an ML model of a learned potential gives amorphous Si55Al45 oxynitride with 30% N a dens. of 2.74 g/cm^3.
ML-r2SCAN+rVV10 gives the (100) Pd2Pt7 surface in No. 12 an electron work function of 5.48 eV.